Estimates from a network trained on simulations for known or invented materials

formula & space group & method & remark & κ_min [W/(m K)] \\
\hline
triclinic Ba₆Y₂InIrO₁₂ & P1̄ & ML-r2SCAN & - & 0.89 \\
orthorhombic Ca₁₀Ti₁₄Si₂₁P₅ & Fdd2 & ML-r2SCAN & probably metallic, and in good metals electrons carry most of the heat & 1.37 \\